Na₂HgGeS₄ (I4̄2m, #121), point defect Va_Ge by ML-HSE06 hybrid DFT (remark: further charges may be stable) → transition level above valence band (0/-1) 1.91 eV
NiRh2Sn4 (R-3m) by ML-r2SCAN meta-GGA → shear modulus 45.5 GPa
Na₄Pb₄O₁₁ (P1, #1), point defect Znᵢ by an ML model of the study of a defect (r2SCAN, against HSE06's band edges) (remark: further charges may be stable) → defect's formation energy in mid-gap, under the growth that favours it -0.11 eV
La₄YMg₃B₉Pd₃ (Cc, #9) by ML-r2SCAN meta-GGA → shear modulus 50 GPa
SrGa₂Ge₂O₈ (P2₁/c, #14), point defect Co_Ga by ML-r2SCAN with HSE06 band edges (remark: further charges may be stable) → transition level above valence band (0/-1) 3.64 eV
Au₃Se₂ (P4mm, #99) by ML-r2SCAN meta-GGA → energy of formation 0.00 eV/atom
Sb₁₆Te₃ (R3̄m, #166) by ML-r2SCAN+rVV10 → bulk modulus 37.9 GPa
Ra2HfO4 (C2/m), Na on Ra's site by an ML model of the study of a defect (r2SCAN, against HSE06's band edges, with one trapped carrier's self-interaction removed) (remark: further charges may be stable) → defect's formation energy in mid-gap, under the growth that favours it -0.11 eV
Si₇Se₈₃S₁₀ glass by ML-r2SCAN+rVV10 (remark: a learned potential made the glass) → formation energy -0.01 eV/atom
37.7Lu₂O₃·26.3In₂O₃·24.6ZrO₂·11.4Ga₂O₃ glass by ML-r2SCAN meta-GGA (remark: a learned potential made the glass) → static dielectric constant 16.5
Ti₅H₁₀C₅S₂N₂O₂ (Amm2, #38), (010)-oriented surface by an ML model of the study of adsorption in HSE06+D4 (starting from r2SCAN's structures) → adsorption energy of OH by HSE06+D4 0.79 eV
junction between MgSe and ZnSe, strained to GaSb (110) by ML-HSE06 + SOC (remark: this method failed a lab check) → hole barrier from the first layer into the second -1.02 eV